SrTeO4 in No. 14, (11-1) face, from the bulk band edges by ML-r2SCAN -> VBM depth below vacuum 7.12 eV
sodium magnesium telluride Na2MgTe2 in No. 72 by ML-r2SCAN+rVV10 -> effective mass of electrons 0.227 m_0
K(HF)(H2PO4) in No. 33 by ML-r2SCAN (remark: without LO-TO splitting) -> highest Γ-point phonon frequency 3048 cm⁻¹
monoclinic NiWO4, neutral missing tungsten atom (VW), W-rich conditions by ML-r2SCAN -> energy of formation 13.60 eV
CuFeZn2 intermetallic in No. 123, (221) face by ML-r2SCAN -> γ_surf 1.63 J m-2
α-Ga2O3(11-20) with a WB2 overlayer by ML-r2SCAN with HSE06 band edges (remark: this method failed a lab check) -> n-type Schottky barrier height 0.27 eV
amorphous Si59B30Ba6Al5 oxide by ML-r2SCAN+rVV10 (remark: a learned potential made the glass) -> E_form -2.89 eV atom⁻¹
Hg in Ta at 750 K by ML-r2SCAN -> grain-boundary segregation free energy ΔG_seg -0.48 eV
TiTeSe2O8 in No. 39 by ML-r2SCAN+rVV10 -> effective mass of electrons 2.04 m_0
amorphous Fe63B19Zr18 by ML-r2SCAN (remark: a learned potential made the glass) -> E_form -0.04 eV atom⁻¹
RuAs2(001) (Pnnm)/GaN(11-20) (P6_3mc) by ML-r2SCAN+rVV10 with HSE06 band edges -> valence band offset ΔE_v (positive if lower in the substrate) 1.45 eV
AlPd3Rh2 intermetallic in No. 191, (10-11) face by ML-r2SCAN -> γ_surf 1.81 J m-2